Estimated by a model fitted to DFT

estimated r2SCAN+rVV10 gives a Nb<sub>2</sub>GaC(0001)/La<sub>2</sub>O<sub>2</sub>Se(0001) stack (remark: this method failed a lab check: work of separation) a work of separation (WoS) of 1.8 J/m2.
estimated r2SCAN+rVV10 gives I4/mmm Ca2ZnN2(110) on Pnma BiCuS2(001) a work of separation (WoS) of 0.8 J/m2.
estimated r2SCAN+rVV10 gives a PrMg(110)/Sb<sub>2</sub>S<sub>3</sub>(101) stack (remark: this method failed a lab check: work of separation) a work of separation (WoS) of 2.3 J/m2.
estimated r2SCAN+rVV10 predicts that a Hf<sub>2</sub>Si(101)/MnTe(10-12) stack (remark: this method failed a lab check: work of separation) has a work of separation (WoS) of 1.8 J/m2.
estimated r2SCAN+rVV10 gives a Ta<sub>2</sub>N(10-10)/AlP(110) stack (remark: this method failed a lab check: work of separation) a work of separation (WoS) of 2.4 J/m2.
estimated r2SCAN+rVV10 predicts that a Nb<sub>5</sub>Te<sub>4</sub>(100)/SrSb<sub>2</sub>O<sub>6</sub>(10-11) stack (remark: this method failed a lab check: work of separation) has a work of separation (WoS) of 0.8 J/m2.
estimated r2SCAN+rVV10 predicts that the La(111)–MgO(110) (rock salt type) interface (remark: this method failed a lab check: a work of adhesion's change between two substrates) has an interfacial cleavage energy of 2 J/m2.
estimated r2SCAN+rVV10 gives a KO(010)/TlInS<sub>2</sub>(0001) stack a work of separation (WoS) of 0.3 J/m2.